melt-quenched amorphous Hf$_{0.81}$Mg$_{0.19}$O$_{0.57}$N$_{0.82}$ was studied in ML-r2SCAN (remark: a learned potential made the glass), where its ε(0) equals 23.5.
Within ML-r2SCAN, melt-quenched amorphous (GeO$_2$)$_{0.688}$(ZrO$_2$)$_{0.254}$(B$_2$O$_3$)$_{0.058}$ (remark: a learned potential made the glass) is found to have an ε(0) of 8.6.